# Neural-network predictions for materials that may not exist

With ML-r2SCAN+rVV10, we obtain for Sn2H3CPO3F2 (P-1, no. 2) a hole mass of 1.86 m_e. With ML-DFT (r2SCAN), we obtain for amorphous Si51Ta42Al7 oxynitride with 12% N (remark: a learned potential made the glass) a formation energy of -2.67 eV/atom. With ML-r2SCAN+rVV10 with HSE06 band edges, we obtain for ML GeSe on a Cu(100) electrode (remark: this method failed a lab check) an electron barrier of 0.81 eV. Calculations on the interface of PbTiO3 with BaZrxTi1−xO3 (x = 0.75), coherently strained to (001)-oriented GdScO3 with an ML model of a dielectric-dependent hybrid + SOC (remark: this method failed a lab check) yield an electron barrier from the first layer into the second of 0.66 eV. Calculations on Tl2PtCl6(100) with a Mo(100) overlayer, lattice match 3 with ML-r2SCAN+rVV10 with HSE06 band edges (remark: this method failed a lab check) yield an electron barrier of 0.58 eV. With ML-r2SCAN+U, we obtain for NbHfScO6 (P-1, no. 2) a hole mass of 2.91 m_e. With ML-DFT (r2SCAN), we obtain for the (011) surface of Tb4O4Se3 (Amm2) a surface energy of 0.89 J/m². Calculations on a cubic ZnS(111)A/Ge(111) stack with ML-r2SCAN+rVV10 (remark: this method failed a lab check) yield a work of separation of 1.24 J/m². With ML-DD-RSH-CAM, we obtain for Sb on Se's site in HfSe3 (P21/m) (remark: further charges may be stable) a transition level above valence band (+1/0) of 0.43 eV. Calculations on La3CoSe6 (Cmc21) with ML-HSE06, on the structure from r2SCAN yield an electronic permittivity of 7.18. With ML-r2SCAN with HSE06 band edges, we obtain for Hf3Rh5 on AlGaN2(10-10) (remark: this method failed a lab check) an electron barrier of 1.77 eV. With ML-r2SCAN+rVV10, we obtain for FrRb4SrPaI5Br6 (R-3m) a hole mass of 48 m_e.